# Output of a DFT surrogate for possibly hypothetical materials

ML-HSE06 with spin–orbit coupling predicts that Zn0.1875Cd0.8125Se/Zn0.5Mg0.5Se0.5Te0.5 on InP(001) (remark: this method failed a lab check) has an electron barrier from the first layer into the second of 1.15 eV.
ML-r2SCAN meta-GGA predicts that intermetallic CaAlZn₆Ag₆ (Immm) has a resistivity at 300 K of 14.7 μΩ cm.
ML-r2SCAN+rVV10 with HSE06 band edges predicts that the Rh (001)/spinel-type ZnGa₂O₄ (001) interface has an electron barrier of 1.39 eV.
ML-r2SCAN meta-GGA gives the intermetallic Ca₁₀Mg₂Co₅Pd₁₅ (101) surface (Pmmn) a work function of 3.08 eV.
an ML model of a dielectric-dependent hybrid with spin–orbit coupling predicts that LaScO3/Ba0.5Sr0.5TiO3 on SrTiO3(001) (remark: this method failed a lab check) has an electron barrier from the first layer into the second of -2.75 eV.
ML-GGA-PBEsol predicts that Rb2Ir2Pt2GeSiAs2 (C2) has an estimated band gap of 0.00 eV.
an ML model of the study of a defect (r2SCAN, against HSE06's band edges, with one trapped carrier's self-interaction removed) gives Na substituting for Mg in MgS (magnesium sulfide) (Fm-3m) (remark: further charges may be stable) a defect's formation energy in mid-gap, under the growth that favours it of -0.45 eV.
an ML model of the study of adsorption in HSE06+D4 (starting from r2SCAN's structures) gives a (110) slab of Co₄Be₃Si (cobalt beryllium silicide) (Im-3m) an adsorption energy of O by HSE06+D4 of -1.22 eV.
ML-r2SCAN meta-GGA gives Ba₃CdSb₂O₉ (P-3m1) (remark: without LO-TO splitting) a top optical phonon of 746 cm⁻¹.
ML-r2SCAN meta-GGA predicts that MgReB₄ (magnesium rhenium boride) (Cmmm) has an energy of formation of -0.21 eV per atom.
ML-r2SCAN+rVV10 with HSE06 band edges gives cubic Na₂Se (111) contacted by face-centered cubic Al (110) (remark: this method failed a lab check) an electron barrier of 0.70 eV.
ML-r2SCAN meta-GGA gives a crystalline Ti/a-HfSiO₄ stack (remark: a learned potential made the glass; this method failed a lab check) an effective work function of 3.92 eV.
ML-r2SCAN+rVV10 with HSE06 band edges gives the hexagonal BaAgSb (10-10)/cubic NaCl (100) heterointerface a valence offset (film less substrate) of 4.78 eV.
an ML model of the study of adsorption in HSE06 (starting from r2SCAN+rVV10's structures) gives the (01-1) surface of NaFeBiAsP2Se7 (P1) an adsorption energy of CO by HSE06 of -0.20 eV.
ML-r2SCAN meta-GGA gives Cs2O2 (Immm) (remark: without LO-TO splitting) a top optical phonon of 818 cm⁻¹.
ML-r2SCAN+rVV10 with HSE06 band edges gives cubic ZrO₂ (110) contacted by hexagonal Be (0001) (remark: this method failed a lab check) an electron barrier of 0.96 eV.
ML-RPBE gives the (10-11) surface of SrTc3B2 (P6/mmm) an adsorption energy of S by RPBE of -2.64 eV.
ML-r2SCAN meta-GGA gives Ta₃NbCo₈Ge₂ (tantalum niobium cobalt germanide) (Pmn2₁) an estimated band gap of 0.00 eV.
ML-r2SCAN+U gives Mg₃MnVO₅ (magnesium manganese vanadium oxide) (Cm) a mean electron mass of 0.40 electron masses.
ML-HSE06 hybrid DFT predicts that the (100) surface of Sc2LuO5 (Pnma) (from the bulk band edges) has an ionization potential of 6.85 eV.
ML-r2SCAN+rVV10 with HSE06 band edges gives the orthorhombic InI (010)/monoclinic HgCdO₂ (11-1) heterointerface a valence offset (film less substrate) of 1.71 eV.
ML-r2SCAN+rVV10 with HSE06 band edges gives the Co (0001)/orthorhombic perovskite-type NaTaO₃ (010) interface an electron barrier of 0.40 eV.
ML-r2SCAN+rVV10 with HSE06 band edges gives the rhombohedral InSe (0001)/trigonal CaMg₂As₂ (10-11) heterointerface a valence offset (film less substrate) of -1.40 eV.
ML-r2SCAN meta-GGA predicts that a (311) slab of Tm₆YS₈ (thulium yttrium sulfide) (Fm-3m) has a surface energy of 0.91 J/m².
ML-r2SCAN+rVV10 predicts that Cs₄K₂Cd₃O₉ (cesium potassium cadmium oxide) (Cc) has an estimated band gap of 1.73 eV.
ML-r2SCAN meta-GGA predicts that Sc in Al at 550 K has a free energy of segregation to grain boundaries of -0.38 eV.
ML-HSE06 hybrid DFT predicts that GeTaS4 (Amm2) has an estimated band gap of 0.00 eV.
ML-r2SCAN+rVV10 predicts that ZrBiTe₃Rh (C2) has an energy of formation of -0.64 eV per atom.
ML-GGA-PBEsol predicts that Hf2SnN4 (Fd-3m) has an energy of formation of -1.06 eV per atom.
an ML model of the study of a defect (r2SCAN+rVV10, against HSE06's band edges) predicts that Si substituting for P in Mg₂P₂Se₆ (C2/m) (remark: further charges may be stable) has a defect's formation energy in mid-gap, under the growth that favours it of 0.09 eV.
ML-r2SCAN meta-GGA predicts that InSb₂Pd₁₁SeO (P4/mmm) has a shear modulus of 35.8 GPa.
ML-r2SCAN+rVV10 predicts that La–W–B–O glass (13 at.% La, 12.6 at.% W, 6.8 at.% B and 67.6 at.% O) (remark: a learned potential made the glass) has a Young's modulus of 50.4 GPa.